At the ML-r2SCAN+rVV10 level, a (0001)-oriented surface of trigonal Ga2S3 (gallium sesquisulfide) (P321) shows an ionization energy of 6.03 eV.
According to ML-r2SCAN+rVV10, monoclinic TlIn3S5 (C2/m) has an effective hole mass of 1.45 m_e.
At the ML-r²SCAN level, non-crystalline H22Mo17Ni61 (remark: a learned potential made the glass) shows a formation energy per atom of 0.07 eV/atom.
According to ML-r2SCAN+rVV10 with HSE06 band edges, P-62m CaAgAs(10-10) on P4/nmm Ba2OTe(001) has a valence band discontinuity ΔE_v (positive if higher in the film) of 2.11 eV.